Properties predicted by machine learning (not first-principles results):

We ran ML-r2SCAN+rVV10, quasi-harmonic to first order on Y$_2$ZnBi$_3$Sb in P6$_3$/m, no. 176 and found that its average linear CTE at 300 K (r2SCAN) is 14.7 ppm/°C.